## monoclinic RuCrBr6 (C2/m, #12)
ML-r2SCAN+rVV10 results
electron effective mass: 4 m_e

## orthorhombic RuCa2Si2 (Immm, #71)
ML-PBEsol results
resistivity at 300 K: 39 μΩ cm

## CaAu4Zn2 (I4/mmm), (105) surface
an ML model of the study of adsorption in HSE06 (starting from r2SCAN's structures) results
adsorption energy of CO by HSE06: -0.5 eV

## AgSbP2Se6 (2L)
ML-r2SCAN+rVV10 results
remark: this method failed a lab check
work of separation: 0.27 J/m²

## amorphous SiO2/HfO2 stack with an oxide layer whose cations are 75% beryllium and 25% bismuth
ML-r2SCAN results
remark: a learned potential made the glass; this method failed a lab check; the HfO2 is largely crystalline
threshold shift: -0.18 V

## glassy Si–Al–O–N (37.4 at.% Si, 2.8 at.% Al, 21.5 at.% O and 38.3 at.% N)
ML-r2SCAN+rVV10 results
remark: a learned potential made the glass
density: 2.9 g/cm³

## hexagonal Ga16NbZr7 (P6/mmm, #191)
ML-LDA results
formation energy: -0.6 eV/atom

## Pt8Ga2Si (C2/m)
ML-r2SCAN results
plasma frequency: 4.0 eV

## monoclinic GeAsP (C2, #5), T = 300 K
ML-r2SCAN+rVV10 results
isotopically pure lattice thermal conductivity: 16 W/(m K)

## orthorhombic BiAgAlRbSe4 (P212121, #19), migration of the Ag interstitial, ion charge: 2, path: the easiest
ML-HSE06 on a learned potential's paths results
migration barrier: 0.2 eV

## triclinic Zn3Ca2O8 (P-1, #2)
ML-r2SCAN+U and HSE06 results
static dielectric constant: 9

## Yb on AlN(000-1)
ML-r2SCAN with HSE06 band edges results
remark: this method failed a lab check
electron barrier: 2.2 eV

## monoclinic Lu2Si2O7 (P21/c, #14)
ML-r2SCAN results
static dielectric constant: 9

## orthorhombic HfB(021) (Cmcm, #63)
ML-PBEsol results
work function: 3.8 eV

## In0.5625Ga0.4375As0.6875Sb0.3125/In0.875Ga0.125As0.5P0.5 on GaAs0.25Sb0.75(001)
ML-HSE06 + SOC results
remark: this method failed a lab check
electron barrier from the first layer into the second: 0.0 eV

## Si(001) contacted by HfNi2Ga
ML-r2SCAN results
interface energy: 0.4 J/m²